Surrogate-model predictions

At the ML-estimated HSE06 level, the first-neighbour pair formed by a single Hf atom replacing O and Re substituting for Hf in monoclinic HfO2 [P21/c] shows a binding energy associated with Hf_O(+3) + Re_Hf(+1) → Hf_O–Re_Hf(+4) of 1.31 eV.

According to ML-HSE06, the Cd_Al-V_Al complex in wurtzite AlN [P63mc] (remark: shallow levels aren't counted) has a transition level above valence band (0/-1) of 1.6 eV.